Within ML-r2SCAN meta-GGA, LiWIn26P26 (space group Cm, monoclinic) is found to have a highest shear-mode piezoelectric charge coefficient of 1.98 pC/N.
Li2CdHg3Ga2S8 (space group P1, triclinic) was studied in ML-r2SCAN meta-GGA, where its highest shear-mode piezoelectric charge coefficient equals 16.2 pC/N.
PbZnF4 (space group Cmc21, orthorhombic) was studied in ML-r2SCAN meta-GGA, where its highest shear-mode piezoelectric charge coefficient equals 43 pC/N.
Within ML-r2SCAN meta-GGA, Mg3Zn3Cd2Si8O24 (space group Cm) is found to have a highest shear-mode piezoelectric charge coefficient of 4.8 pC/N.
Mg2SSe (space group I-42d, tetragonal) was studied in ML-r²SCAN+rVV10 and r²SCAN, where its highest shear-mode piezoelectric charge coefficient equals 10.8 pC/N.
TlZrPO4 (space group P21, monoclinic) was studied in ML-r2SCAN meta-GGA, where its highest shear-mode piezoelectric charge coefficient equals 12.0 pC/N.
Within ML-r2SCAN meta-GGA, copper vanadium selenide (space group P-43m, cubic) is found to have a highest shear-mode piezoelectric charge coefficient of 7.0 pC/N.
Within ML-r²SCAN+rVV10 and r²SCAN, Mg4Te3S (space group R3m, rhombohedral) is found to have a highest shear-mode piezoelectric charge coefficient of 9.6 pC/N.